formula, space group, case, method, remark, result
"Si(111) covered by V4As3, with interfacial Cl", -, -, ML-DFT-r2SCAN, -, energy per unit interface area 0.7 J/m2
K2Ca8Y2MgHg3S16, C2/m, -, ML-DFT-r2SCAN, -, ion-clamped dielectric constant (r²SCAN) 5.0
GaAs/In0.4375Al0.125Ga0.4375P heterostructure (substrate: In0.8125Ga0.1875As(001)), -, -, ML-HSE06 + SOC, this method failed a lab check, ΔE_c (In0.4375Al0.125Ga0.4375P relative to GaAs) 0.4 eV
(101) Hg2Tl5Se5 surface, C2/m, -, ML-r²SCAN+rVV10, -, surface energy 0.3 J/m2
AgMg2GaTe4, I-42m, interstitial Bi, "an ML model of the study of a defect (r²SCAN+rVV10, against HSE06's band edges)", further charges may be stable, mid-gap defect formation energy in the most favourable chemical-potential limit 2.4 eV
As29Ge5S47Te19 glass, -, -, ML-r²SCAN+D3, a learned potential made the glass, energy of formation 0.0 eV atom⁻¹
(011) SnAu surface, Cmcm, -, ML-DFT-r2SCAN, -, workfunction 4.4 eV
Bi2Pt3Te2, C2/m, -, ML-DFT-r2SCAN, -, shear modulus G 18 GPa